Surrogate-model predictions

| Compound | Theory | Work of separation [J/m²] |
|---|---|---|
| SrPd2(110) on an YP(100) substrate | estimated r²SCAN+rVV10 | 1.9 |